- film of orthorhombic LaGaO3(100) on orthorhombic Sb2Se3(100): ML-r²SCAN+rVV10 (remark: this method failed a lab check) work of separation 0.51 J/m²